Surrogate-model predictions

Compound & Method & Interface separation energy [J/m2] \\
\hline
tetragonal copper dialuminide (110)/cubic thorium(111) interface & ML-predicted r²SCAN+rVV10 & 2.7 \\